Estimated by a model fitted to DFT

The complex formed by a N-for-Ge substitution and a Si vacancy defect in zincblende Si₀.₅Ge₀.₅ (F4̄3m, #216) (alloy with ordered site occupancy) was studied in ML-estimated HSE06, where its binding energy of the complex for N_{Ge}′ + Vac_{Si}′ -> (N_{Ge}-Vac_{Si})′′ (positive if bound) equals 1.64 eV.
Within ML-predicted HSE06, the complex formed by an interstitial N atom and an interstitial vanadium atom in zincblende gallium monoarsenide (F4̄3m, #216) is found to have a binding energy of the complex for Nᵢ× + vanadiumᵢ• -> (Nᵢ-vanadiumᵢ)• (positive if bound) of 1.38 eV.
The complex formed by a Li-for-La substitution and a Zn-for-La substitution in hexagonal lanthanum sesquioxide was studied in ML-estimated HSE06, where its binding energy of the complex for neutral defects (positive if bound) equals 0.83 eV.
The complex formed by a Ge-for-W substitution and an interstitial F atom in 2H-tungsten(IV) sulfide (P6₃/mmc, #194) was studied in surrogate HSE06, where its binding energy of the complex for Ge_{W}′′ + Fᵢ′ -> (Ge_{W}-Fᵢ)′′′ (positive if bound) equals -0.86 eV.
The complex formed by a C antisite on the Si site and a Ge-for-C substitution in 3C-carborundum was studied in ML-predicted HSE06, where its binding energy of the complex for Fermi energy at the valence band edge (positive if bound) equals 1.85 eV.
Within ML-predicted HSE06, the complex formed by a P-for-As substitution and a Si-for-B substitution in c-boron monoarsenide is found to have a binding energy of the complex for P_{As}× + Si_{B}• -> (P_{As}-Si_{B})• (positive if bound) of 0.08 eV.
The complex formed by a Na-for-Ti substitution and an interstitial C atom in anatase titanium(IV) oxide (I4₁/amd, #141) was studied in estimated HSE06, where its binding energy of the complex for Na_{Ti}′′′ + Cᵢ•• -> (Na_{Ti}-Cᵢ)′ (positive if bound) equals 1.2 eV.
Within surrogate HSE06, the complex formed by a Cl-for-Te substitution and a Cu-for-Cd substitution in zincblende cadmium(II) telluride (F4̄3m, #216) is found to have a binding energy of the complex for neutral defects (positive if bound) of 1.76 eV.